Estimated by a model fitted to DFT

When the rhombohedral Bi4Se3(0001)/orthorhombic ZrGe2(021) interface is calculated with ML-estimated r2SCAN+rVV10, the work of separation is 0.67 J/m². We ran ML-estimated r2SCAN+rVV10 on the cubic KF(100)/rhombohedral GeSb2Te4(0001) interface and found that its work of separation is 0.22 J/m². We ran ML-estimated r2SCAN+rVV10 on the cubic Co2MnSi(110)/trigonal Ni2In3(01-11) interface and found that its work of separation is 2.52 J/m². We ran ML-estimated r2SCAN+rVV10 on the cubic Pd3Sn(100)/hexagonal MoSe2(0001) interface (remark: this method failed a lab check: work of separation) and found that its work of separation is 1.44 J/m². We ran ML-estimated r2SCAN+rVV10 on the hexagonal Nb3S4(11-20)/orthorhombic IrSi(101) interface and found that its work of separation is 1.68 J/m². We ran ML-estimated r2SCAN+rVV10 on the cubic YAg(110)/orthorhombic FeAl6(100) interface and found that its work of separation is 2.61 J/m². We ran ML-estimated r2SCAN+rVV10 on the hexagonal Ru(10-11)/monoclinic As2Te3(100) interface (remark: this method failed a lab check: work of separation) and found that its work of separation is 2.97 J/m². When Fm-3m HoTe(100) on Fm-3m YSe(100) is calculated with ML-estimated r2SCAN+rVV10, the work of separation is 0.63 J/m². When Pm-3m LaB6(111) on I4/mcm Zr2Ni(110) is calculated with ML-estimated r2SCAN+rVV10, the work of separation is 2.95 J/m². We ran ML-estimated r2SCAN+rVV10 on I4/mmm WSi2(110) on I41md NbP(101) and found that its work of separation is 3.29 J/m². When P6/mmm MgB2(10-10) on P-3m1 SrZn2P2(0001) is calculated with ML-estimated r2SCAN+rVV10 (remark: this method failed a lab check: work of separation), the work of separation is 1.88 J/m². When the cubic Cu(111)/cubic Ti3AlN(111) interface is calculated with ML-estimated r2SCAN+rVV10, the work of separation is 3.65 J/m². When the orthorhombic ScGe(010)/cubic Au(110) interface is calculated with ML-estimated r2SCAN+rVV10, the work of separation is 2.78 J/m². We ran ML-estimated r2SCAN+rVV10 on the orthorhombic BaAg2(112)/cubic Pb(110) interface and found that its work of separation is 1.26 J/m². We ran ML-estimated r2SCAN+rVV10 on CoAl(110) on SnO2-terminated BaSnO3(001) (cubic perovskite type) (remark: this method failed a lab check: a work of adhesion's change between two substrates) and found that its work of separation is 2.1 J/m². When the tetragonal CrO2(110)/cubic BeTe(110) interface is calculated with ML-estimated r2SCAN+rVV10 (remark: this method failed a lab check: work of separation), the work of separation is 0.96 J/m². When the tetragonal MnAl(201)/orthorhombic In4Se3(100) interface is calculated with ML-estimated r2SCAN+rVV10 (remark: this method failed a lab check: work of separation), the work of separation is 1.75 J/m². When the orthorhombic Ba2ZnAs2(010)/cubic BaSe(100) interface is calculated with ML-estimated r2SCAN+rVV10, the work of separation is 0.82 J/m². We ran ML-estimated r2SCAN+rVV10 on the cubic LuRh2(110)/cubic NiSi2(110) interface and found that its work of separation is 3.82 J/m². We ran ML-estimated r2SCAN+rVV10 on Pnnm OsP2(010) on I4/m Ga2Te5(100) and found that its work of separation is 0.96 J/m². When Ga(010) on Al2O3(11−20) (corundum structure) is calculated with ML-estimated r2SCAN+rVV10 (remark: this method failed a lab check: a work of adhesion's change between two substrates), the work of separation is 0.95 J/m². When Pt(111) on B-terminated ScB2(0001) (aluminium diboride type) is calculated with ML-estimated r2SCAN+rVV10 (remark: this method has passed no lab check, and failed one on pairs that react), the work of separation is 4.76 J/m². We ran ML-estimated r2SCAN+rVV10 on I4/mcm Hf2Ge(101) on P-3m1 Sc2C(0001) and found that its work of separation is 2.42 J/m². When the hexagonal Pm(0001)/hexagonal Ti2AlC(0001) interface is calculated with ML-estimated r2SCAN+rVV10, the work of separation is 2.85 J/m².